Estimates for ideal, clean interfaces

a Ru2Si(010)/Cu3Sn(001) stack was studied in surrogate r2SCAN+rVV10, where its interface separation energy equals 2.87 J m⁻².
Within surrogate r2SCAN+rVV10, a Ta3S2(010)/MgF2(100) stack (remark: this method failed a lab check: work of separation) is found to have an interface separation energy of 0.52 J m⁻².
an Ir(111)/Bi2O2Se(112) stack was studied in surrogate r2SCAN+rVV10 (remark: this method failed a lab check: work of separation), where its interface separation energy equals 1.57 J m⁻².
a Ta2C(0001)/TaIr3(111) stack was studied in surrogate r2SCAN+rVV10, where its interface separation energy equals 6.09 J m⁻².
P63/mmc Re(0001) on R-3c Cr2O3(01-12) was studied in surrogate r2SCAN+rVV10 (remark: this method failed a lab check: work of separation), where its interface separation energy equals 2.51 J m⁻².
Within surrogate r2SCAN+rVV10, a Ti3SiC2(0001)/ZnCN2(110) stack (remark: this method failed a lab check: work of separation) is found to have an interface separation energy of 2.33 J m⁻².
Within surrogate r2SCAN+rVV10, Fm-3m MnS(100) on Fd-3m MgIn2S4(100) is found to have an interface separation energy of 0.65 J m⁻².
Within surrogate r2SCAN+rVV10, Fm-3m CaTe(100) on Pmc21 ScAlN2(010) [wurtzite (10-10)] is found to have an interface separation energy of 0.83 J m⁻².
Within surrogate r2SCAN+rVV10, a RuAl(111)/HfO2(010) (Pbca) stack (remark: this method failed a lab check: work of separation) is found to have an interface separation energy of 2.22 J m⁻².
Within surrogate r2SCAN+rVV10, a Hf5Ge3(0001)/Sc5Si3(0001) stack is found to have an interface separation energy of 3.47 J m⁻².
Within surrogate r2SCAN+rVV10, TiB(210) covered by CuAu(101) (remark: this method has passed no lab check, and failed one on pairs that react) is found to have a work of interfacial separation per unit area of 3.32 J m⁻².
Within surrogate r2SCAN+rVV10, a ZrN(100)/Y2Si2O7(110) stack (remark: this method failed a lab check: work of separation) is found to have an interface separation energy of 1.28 J m⁻².